Estimates for ideal, clean interfaces

Task: estimate the surrogate r²SCAN+rVV10 result for tetragonal Pd4S(110) deposited on cubic AlP(100) (remark: this method failed a lab check: work of separation).
Answer: work of separation 2.85 J/m²

Q: What does surrogate r²SCAN+rVV10 give for cubic Fe(110) deposited on orthorhombic CaZrO3(001) (remark: this method failed a lab check: work of separation)?
A: The work of separation is 1.73 J/m².

Task: estimate the surrogate r²SCAN+rVV10 result for rhombohedral B13C2(01-12) deposited on tetragonal BaSrTi2O6(100) [perovskite (110)] (remark: this method failed a lab check: work of separation).
Answer: work of separation 2.6 J/m²

Task: estimate the surrogate r²SCAN+rVV10 result for NaCl-type NdSb(100) deposited on trigonal Ti6O(0001).
Answer: work of separation 2.27 J/m²

Task: estimate the surrogate r²SCAN+rVV10 result for orthorhombic SnS(100) deposited on trigonal Nd2O2Se(0001).
Answer: work of separation 0.51 J/m²

Task: estimate the surrogate r²SCAN+rVV10 result for stannite-type Cu2CdGeTe4(110) deposited on cubic BaF2(110).
Answer: work of separation 0.44 J/m²

Task: estimate the surrogate r²SCAN+rVV10 result for tetragonal YSi2(001) deposited on face-centered cubic Pt(100).
Answer: work of separation 5.81 J/m²

Task: estimate the surrogate r²SCAN+rVV10 result for rhombohedral NaN3(01-12) deposited on monoclinic Ag2ZnSiO4(010).
Answer: work of separation 0.82 J/m²

Q: What does surrogate r²SCAN+rVV10 give for trigonal Zr5Te6(10-11) deposited on tetragonal CoPt(001)?
A: The work of separation is 2.33 J/m².

Q: What does surrogate r²SCAN+rVV10 give for Cmmm BiTi8O7(010) on Fddd TiSi2(111)?
A: The work of separation is 1.45 J/m².

Q: What does surrogate r²SCAN+rVV10 give for zircon-type YVO4(110) deposited on tetragonal SrAu2O4(100)?
A: The work of separation is 1.96 J/m².

Task: estimate the surrogate r²SCAN+rVV10 result for cubic LaH2(111) deposited on face-centered cubic Ag(100).
Answer: work of separation 1.58 J/m²